Q: What does ML-HSE06 hybrid DFT give for an Y atom occupying a Mg lattice site (YMg) in tetragonal CuMg₂AlTe₄ (I4̄2m, #121) (remark: further charges may be stable)?
A: The transition level below conduction band (0/-1) is 0.3 eV.

Task: estimate the ML-HSE06 hybrid DFT result for tetragonal La₂O₂Se (I4/mmm, #139).
Answer: volume 21 Å³/atom